Estimated by a model fitted to DFT

Calculations on the nearest-neighbour pair of an interstitial Li atom and substitutional C on the O site in monoclinic ZrO2 with surrogate HSE06 yield a fixed-charge binding energy for C_O(+6) + Li_i(+1) → C_O–Li_i(+7) of -0.58 eV.

With estimated HSE06, we obtain for a single Ga atom replacing N and the C_N substitutional defect on neighbouring sites in Si2N2O [Cmc21] a charge-neutral pair binding energy of 1.06 eV.

With estimated HSE06, we obtain for the Ge_Zn–V_Zn complex with charge -2 in zinc-blende ZnS a hopping barrier for long-range diffusion of 1.64 eV.

Calculations on the 1NN complex of one H atom in an interstitial position with a single Na atom replacing Ti in rutile TiO2 with ML-estimated HSE06 yield a binding energy (positive if they attract) (Na_Ti(-3) + H_i(+1) → Na_Ti–H_i(-2)) of 0.25 eV.

Calculations on the nearest-neighbour configuration of one Zr atom in place of a host Ga atom and substitutional Mo on the Ga site in wurtzite GaN [P63mc] with ML-estimated HSE06 (remark: shallow levels aren't counted) yield a ε(+1/0) − E_V of 3.09 eV.

With ML-r2SCAN, we obtain for interstitial Te in charge state +2 in GaAs (zinc-blende) an activation energy for migration of 1.34 eV.

Calculations on Sc on Si's site next to Sn on Si's site in 4H-SiC [P63mc] with ML-HSE06 yield an association energy for Sc_Si(-1) + Sn_Si(0) → Sc_Si–Sn_Si(-1) of -0.11 eV.

With estimated HSE06, we obtain for the first-neighbour pair formed by substitutional K on the In site and the Be_i defect in bixbyite In2O3 (remark: shallow levels aren't counted) a +2/+1 ionization level above the VBM of 0.14 eV.

Calculations on one P atom in place of a host Hf atom immediately neighbouring F occupying one O site in baddeleyite-type HfO2 with surrogate HSE06 yield an energy released by the reaction F_O(+1) + P_Hf(+1) → F_O–P_Hf(+2) of 0.23 eV.

Calculations on a complex of an As_O substitution and a Ge_Si substitution in low quartz (SiO2) with ML-HSE06 (remark: shallow levels aren't counted) yield an energy of the +1/0 transition above the valence band top of 2.7 eV.

Calculations on the Zn interstitial next to a single C atom replacing O in wurtzite ZnO [P63mc] with ML-predicted HSE06 (remark: shallow levels aren't counted) yield a +1/0 thermodynamic level (from VBM) of 2.4 eV.

Calculations on a single Mg atom replacing Al in the first coordination shell of the Zn_Al substitutional defect in theta-Al2O3 with ML-estimated HSE06 (remark: shallow levels aren't counted) yield a +1/0 level, VBM-referenced of 0.27 eV.

Calculations on Ta on the Ga site beside Li on the Ga site in zinc-blende GaSb [F-43m] with surrogate HSE06 yield a binding energy (positive if they attract) (between neutral defects) of 0.14 eV.

Calculations on a complex of Ga at a Sn site and Hf in place of one Sn atom in rutile SnO2 with ML-HSE06 yield a charge-conserving binding energy for Ga_Sn(-1) + Hf_Sn(0) → Ga_Sn–Hf_Sn(-1) of 0.11 eV.

With surrogate HSE06, we obtain for Ga on Al's site next to interstitial N in rhombohedral LaAlO3 [R-3c] a binding energy of the neutral pair of 0.04 eV.

Calculations on the Cu_Si-Cr_i pair in silicon with estimated HSE06 yield a binding energy (positive if they attract) (Fermi level at the conduction band's bottom) of 1.76 eV.